Surrogate-model predictions

baddeleyite-type HfO2, Nb_Hf substitution next to substitutional niobium on the hafnium sublattice; surrogate HSE06 (remark: shallow levels aren't counted); transition level above valence band (-1/-2) 4.8 eV